ML-r²SCAN predicts that the KScB8O8(112) surface in P4/mcc has a surface energy of 0.77 J/m2.

ML-r2SCAN+rVV10 gives the Sr6Ge5N2(021) surface in Pmmn a surface energy of 0.91 J/m2.

ML-r²SCAN gives the K2ZnGeSe4(110) surface in I-42m a surface energy of 0.29 J/m2.

ML-r2SCAN+U+rVV10 predicts that the (110) face of yttrium copper oxide (Y4Cu2O7) in C2/m has a surface energy of 1.11 J/m2.

ML-r2SCAN+rVV10 gives the Mg4In3As5S16(001) surface in P-1 a surface energy of 0.26 J/m2.

ML-r²SCAN predicts that the Sr2GeTeO6(-111) surface in C2/m has a surface energy of 0.52 J/m2.

ML-r²SCAN gives the (10-10) surface of V in P63/mmc a surface energy of 2.64 J/m2.

ML-r2SCAN+rVV10 gives the (314) face of copper zinc gallium selenide (CuZn2GaSe4) in I-4 a surface energy of 0.68 J/m2.